Estimates, from a fitted model

ML-estimated static dielectric constant
Sc2Ti2SiO9: 19.8
cobalt iron thallium oxide CoFeTl₂O₆ (Pnma): 25.7
orthorhombic Ca$_{3}$In$_{2}$Sb$_{4}$ (No. 58): 21.4
FeAg$_{3}$I$_{5}$: 7.4
LiZrMoTaO$_{8}$: 23.4
Ga₀.₉₂Al₀.₀₈RuSbO₆: 15.2
Fe$_{12}$TiO$_{20}$: 23.2
monoclinic CeWIO$_{4}$ (No. 7): 14.3
Na$_{2}$CaN$_{4}$O$_{12}$: 5.4
LiNi2GaO4: 12.0
WC5BrO5: 4.73
Sr$_{3}$In$_{10}$Ag$_{2}$Se$_{19}$: 14.5
CF$_{5}$: 2.64
KTlO$_{2}$: 11.6
I$_{6}$MnMoS: 8.9
CaZnPNaO$_{5}$: 10.0
YbTiTaS$_{6}$: 44.1
cubic Cs$_{3}$BrO (No. 221): 9.9
Sn$_{3}$SeO$_{5}$: 12.4
Cr$_{2}$P$_{2}$S$_{11}$: 7.1
Cd$_{4}$P$_{2}$O$_{9}$: 9.7
Ca2InNbB0.0216La0.0144O6.054: 26.6
Sr$_{0.13}$Ca$_{0.87}$IrO$_{3}$: 15.8
Er(NaO)$_{3}$: 10.4